Task: estimate the ML-r2SCAN+rVV10 result for amorphous Cu91Hf9 oxide (remark: a learned potential made the glass).
Answer: formation energy -1.40 eV/atom

Q: What does ML-r2SCAN+rVV10 give for 48.1SiO$_2$–14.6Al$_2$O$_3$–25.3TiO$_2$–12B$_2$O$_3$ glass (mol%) (remark: a learned potential made the glass)?
A: The formation energy is -2.98 eV/atom.